Machine-learning estimates, not calculations

With ML-r2SCAN+rVV10, we obtain for P-43n Ag3PO4(110) on P-4m2 InGaAs2(100) [zincblende (110)] a work of separation per unit area of 1.09 J/m^2.
Calculations on the cubic YSe(100)/fcc Au(100) interface with ML-r2SCAN+rVV10 yield a work of separation per unit area of 2.3 J/m^2.
With ML-r2SCAN+rVV10, we obtain for the trigonal Se(10-10)/orthorhombic PbCl$_2$(001) interface a work of separation per unit area of 0.24 J/m^2.
With ML-r2SCAN+rVV10, we obtain for the hexagonal Mg(10-10)/tetragonal CoSn$_2$(101) interface a work of separation per unit area of 1.4 J/m^2.